# Approximate values from a learned model (not simulated directly)

With ML-r2SCAN, we obtain for a (100)-oriented CuMg3Ir2 surface in Fd-3m a work function of 4.0 eV.